ML estimates for materials that may not exist.

Crystal  Symmetry  Theory  Daylight through a 10 nm film [%]
Sc2PPt2  Immm  ML-DFT (r2SCAN)  28
LaPt4Ga  P6/mmm  ML-DFT (r2SCAN)  20
La2Sc4Al4Au31  Imm2  ML-DFT (r2SCAN)  32
Ca8AgZn2  C2/m  ML-DFT (r2SCAN)  51
TcIn5  Cmmm  ML-DFT (r2SCAN)  13
SrTa3Mn2GaMoN6  Cmcm  ML-DFT (r2SCAN)  29
Sc2Si3Pd  P63/mmc  ML-DFT (r2SCAN)  21
Na5Ag10SeF18  Cm  ML-DFT (r2SCAN)  94
Sr5LaMg4  P4/mmm  ML-DFT (r2SCAN)  41
LaAuSc4  Cmcm  ML-DFT (r2SCAN)  25
Zr2RhSi  Amm2  ML-DFT (r2SCAN)  21
Sr8Sc4Zn3Ni3Sn16  Cm  ML-DFT (r2SCAN)  25
HfAl4Pd2Pt8Rh  R-3m  ML-DFT (r2SCAN)  21
LiCdAg3Pt3  Cm  ML-DFT (r2SCAN)  28
Ti5Sn2Sb  P3  ML-DFT (r2SCAN)  29
Y3MgPt12  P4/mmm  ML-DFT (r2SCAN)  15